{"formula": "ScZn2Sn2", "sg": "Cmcm", "xc": "ML-r²SCAN", "rms Fermi velocity [×10⁵ m/s]": 7.62}
{"formula": "Sr3Ti3CrSi3S8", "sg": "P4/nmm", "xc": "ML-r²SCAN", "rms Fermi velocity [×10⁵ m/s]": 3.61}
{"formula": "Mg4BaIn3", "sg": "P4/mmm", "xc": "ML-r²SCAN", "rms Fermi velocity [×10⁵ m/s]": 8.0}
{"formula": "CaCo2Ga3", "sg": "Cmcm", "xc": "ML-r²SCAN", "rms Fermi velocity [×10⁵ m/s]": 2.55}
{"formula": "MgPdAg11", "sg": "C2/m", "xc": "ML-r²SCAN", "rms Fermi velocity [×10⁵ m/s]": 11.4}
{"formula": "Ca4Au2RuB5", "sg": "C2/m", "xc": "ML-r²SCAN", "rms Fermi velocity [×10⁵ m/s]": 3.61}
{"formula": "Ca4MgZnIr2Os2", "sg": "P-6m2", "xc": "ML-r²SCAN", "rms Fermi velocity [×10⁵ m/s]": 4.30}
{"formula": "Pd5RhP", "sg": "P21/m", "xc": "ML-r2SCAN+rVV10", "rms Fermi velocity [×10⁵ m/s]": 3.37}
{"formula": "Zr5Ge3P", "sg": "P63/mcm", "xc": "ML-r²SCAN", "rms Fermi velocity [×10⁵ m/s]": 3.97}
{"formula": "Zr3Ti3Nb2Al2Cu2", "sg": "Imma", "xc": "ML-r²SCAN", "rms Fermi velocity [×10⁵ m/s]": 2.09}
{"formula": "Mn2Si5Ni10", "sg": "Cmcm", "xc": "ML-r²SCAN", "rms Fermi velocity [×10⁵ m/s]": 2.40}
{"formula": "Ti15MnC13", "sg": "R3m", "xc": "ML-r²SCAN", "rms Fermi velocity [×10⁵ m/s]": 2.41}
{"formula": "YPt8Ga4", "sg": "I4/mmm", "xc": "ML-r²SCAN", "rms Fermi velocity [×10⁵ m/s]": 5.37}
{"formula": "SnRh2Ga2", "sg": "P4/mbm", "xc": "ML-r²SCAN", "rms Fermi velocity [×10⁵ m/s]": 5.97}
{"formula": "Ni2BiSi", "sg": "Pbcm", "xc": "ML-r²SCAN", "rms Fermi velocity [×10⁵ m/s]": 5.68}
{"formula": "NaLi7V8B18F2", "sg": "P3m1", "xc": "ML-r²SCAN", "rms Fermi velocity [×10⁵ m/s]": 3.03}